Calculated results with some random noise added

zircon-type ZrSiO₄ [I4₁/amd, tetragonal], migration of the Cl interstitial, charge state -1 by approximate HSE06 (remark: In r2SCAN a form with the displaced host atom further from the guest, or the host further rearranged, lies up to 0.5 eV below the lowest compact form) → ΔEm ([0 0 1] direction) 0.15 eV
rhombohedral TaLiO₃ [R3c, rhombohedral], migration of the C interstitial, charge state -2 by approximate r2SCAN (remark: The lowest form's or the saddle's largest moves, in the smaller cell and then in HSE06, add up to over 0.8 Å, so HSE06's value is less sure) → migration barrier for 3D diffusion 1.31 eV
o-HfO₂ [Pca2₁, orthorhombic], F_O-Al_Hf pair by approximate HSE06 → complex binding energy for Fermi energy at mid-gap (energy released on pairing) 0.78 eV
3C-SiC [F-43m], C on Si's site next to C on Si's site by approximate HSE06 → complex binding energy for Fermi energy at mid-gap (energy released on pairing) -0.02 eV